Estimates for ideal, clean interfaces

With ML-predicted r2SCAN+rVV10, we obtain for Ga2AsP(100) (P-4m2) [zincblende (110)] on top of Cu3TaSe4(110) (P-43m) an interfacial work of separation of 0.87 J/m2.
With ML-predicted r2SCAN+rVV10, we obtain for Pm-3m YbIn(110) on Pm-3m TiIr3(111) an interfacial work of separation of 3.25 J/m2.
Calculations on CuAl2(101) (I4/mcm) on top of BaO(100) (Fm-3m) with ML-predicted r2SCAN+rVV10 (remark: this method failed a lab check: work of separation) yield an interfacial work of separation of 1.11 J/m2.
Calculations on TaSi2(0001) (P6422) on top of Ni(111) (Fm-3m) with ML-predicted r2SCAN+rVV10 yield an interfacial work of separation of 4.71 J/m2.
Calculations on Pm-3m TbHg(111) on Pm-3m HoMg(100) with ML-predicted r2SCAN+rVV10 yield an interfacial work of separation of 2.22 J/m2.
With ML-predicted r2SCAN+rVV10, we obtain for Fm-3m ScS(100) on Fm-3m LiH(100) (remark: this method failed a lab check: work of separation) an interfacial work of separation of 0.28 J/m2.
Calculations on Na(110) on ZrN(001) (rock salt structure) with ML-predicted r2SCAN+rVV10 (remark: this method has passed no lab check, and failed one on pairs that react) yield an interfacial work of separation of 0.74 J/m2.
Calculations on Rh(100) (Fm-3m) on top of WC(10-11) (P-6m2) with ML-predicted r2SCAN+rVV10 yield an interfacial work of separation of 5.39 J/m2.
With ML-predicted r2SCAN+rVV10, we obtain for LaPt2(111) (Fd-3m) on top of Nb2GaC(0001) (P63/mmc) an interfacial work of separation of 3.62 J/m2.
With ML-predicted r2SCAN+rVV10, we obtain for Ru7B3(10-10) (P63mc) on top of W(110) (Im-3m) an interfacial work of separation of 5.69 J/m2.
With ML-predicted r2SCAN+rVV10, we obtain for Ca3V2O8(100) (C2/m) on top of KAgO(110) (I4/mmm) an interfacial work of separation of 0.8 J/m2.
With ML-predicted r2SCAN+rVV10, we obtain for the Zr(0001)/O-terminated PtCoO2(01−11) (delafossite type) interface (remark: this method has passed no lab check, and failed one on pairs that react) an interfacial work of separation of 4.93 J/m2.